Properties predicted by machine learning for possibly hypothetical materials

Re(0001) on YOF(0001) (rhombohedral oxyfluoride structure)
functional: ML-r2SCAN+rVV10 with HSE06 band edges
electron barrier: 3.0 eV

Ru(0001) on SrO-ended SrTiO3(001) (cubic perovskite structure)
functional: ML-r2SCAN+rVV10 with HSE06 band edges
electron barrier: 1.3 eV

NiAl (110) on V2O5 (001)
functional: ML-r2SCAN+rVV10 with HSE06 band edges
electron barrier: 0.4 eV

Pt(111) on Bi2O3(−101) (bismite structure)
functional: ML-r2SCAN+rVV10 with HSE06 band edges
electron barrier: 2.0 eV

Pd (001) on ThO2 (110)
functional: ML-r2SCAN+rVV10 with HSE06 band edges
electron barrier: 3.7 eV

CuAu(101) on Li3PO4(010) (lithiophosphate structure)
functional: ML-r2SCAN+rVV10 with HSE06 band edges
electron barrier: 4.7 eV

RuAl (110) on V2O5 (001)
functional: ML-r2SCAN+rVV10 with HSE06 band edges
electron barrier: 0.4 eV

Pt(111) on YF3(010) (β-YF3 structure)
functional: ML-r2SCAN+rVV10 with HSE06 band edges
electron barrier: 4.9 eV

Hf (0001) on BeO (11−20)
functional: ML-r2SCAN+rVV10 with HSE06 band edges
electron barrier: 4.5 eV

TiAl (101) on NaTaO3 (001)
functional: ML-r2SCAN+rVV10 with HSE06 band edges
electron barrier: 0.0 eV

CoAl (110) on Y2SiO5 (−111)
functional: ML-r2SCAN+rVV10 with HSE06 band edges
electron barrier: 2.8 eV

Ta (110) on Si2N2O (110)
functional: ML-r2SCAN+rVV10 with HSE06 band edges
electron barrier: 3.6 eV

Ni(001) on LaAlO3(10−10) (rhombohedral perovskite structure)
functional: ML-r2SCAN+rVV10 with HSE06 band edges
electron barrier: 2.0 eV

Cu(001) on CdF2(110) (fluorite structure)
functional: ML-r2SCAN+rVV10 with HSE06 band edges
electron barrier: 0.7 eV

CuAu (101) on LaAlO3 (10−14)
functional: ML-r2SCAN+rVV10 with HSE06 band edges
electron barrier: 1.8 eV

Pb (001) on LaPO4 (001)
functional: ML-r2SCAN+rVV10 with HSE06 band edges
electron barrier: 3.0 eV